- GaN covered by amorphous Ti₀.₆La₀.₄O₁.₃₁N₀.₃₃: ML-r2SCAN with hybrid band edges (remark: a learned potential made the glass; this method failed a lab check) conduction band offset (Ti₀.₆La₀.₄O₁.₃₁N₀.₃₃ relative to GaN) 0.86 eV
- GaN covered by amorphous HfSrO₃: ML-r2SCAN with hybrid band edges (remark: a learned potential made the glass; this method failed a lab check) conduction band offset (HfSrO₃ relative to GaN) 1.82 eV